# Estimates from a network trained on simulations for materials that may not exist

1. MgSO4·H2O [C2/c], Al on Mg's site: ML-HSE06 (remark: further charges may be stable) trap level Et − Ev (+1/0) 6.12 eV
2. Rb₂ZnSnS₄ [No. 82], Rb vacancy (VRb): ML-HSE06 (remark: further charges may be stable) trap level Et − Ev (+1/0) 0.40 eV
3. Sr₂YSbTe₆ [No. 14], Sb-on-Y antisite defect (SbY): ML-HSE06 (remark: further charges may be stable) trap level Et − Ev (+1/0) 0.19 eV
4. YNbO₄ [No. 15], substitutional F impurity at the O site (FO): ML-HSE06 (remark: further charges may be stable) trap level Et − Ev (+1/0) 4.09 eV
5. Pb₄Zr₃TiO₁₂ [No. 1], substitutional Hf impurity at the Pb site (HfPb): ML-HSE06 (remark: further charges may be stable) trap level Et − Ev (+1/0) 3.51 eV
6. Na₃LuAs₂ [No. 2], Na self-interstitial (Naᵢ): ML-DD-RSH-CAM (remark: further charges may be stable) trap level Et − Ev (+1/0) 1.77 eV
7. Cs3Zr6Sc8Ga2N19 [C2/m], interstitial Cs: ML-HSE06 (remark: further charges may be stable) trap level Et − Ev (+1/0) 1.76 eV
8. HfO₂ [No. 14], substitutional Al impurity at the O site (AlO): ML-r²SCAN with HSE06 band edges (remark: further charges may be stable) trap level Et − Ev (+1/0) 4.10 eV
9. ordered Ga₀.₂₅Al₀.₇₅N [No. 31], substitutional C impurity at the N site (CN): ML-r²SCAN with HSE06 band edges (remark: further charges may be stable) trap level Et − Ev (+1/0) 0.76 eV
10. GdTiTaO₆ [No. 19], O vacancy (VO): ML-DD-RSH-CAM (remark: further charges may be stable) trap level Et − Ev (+1/0) 5.03 eV
11. Ca₂AsO₃N [No. 62], substitutional Ge impurity at the N site (GeN): ML-HSE06 (remark: further charges may be stable) trap level Et − Ev (+1/0) 2.34 eV
12. Rb₃CuH₅ [No. 140], H vacancy (VH): ML-DD-RSH-CAM (remark: further charges may be stable) trap level Et − Ev (+1/0) 3.05 eV